formula	functional	valence offset (film less substrate) [eV]
BaSnO₃(100)/cubic LaAlO₃(100) heterointerface	ML-r2SCAN+rVV10 with HSE06 band edges	-0.14
C2/c SrAl4O7(001) on P63mc GaN(11-20)	ML-r2SCAN+rVV10 with HSE06 band edges	-0.98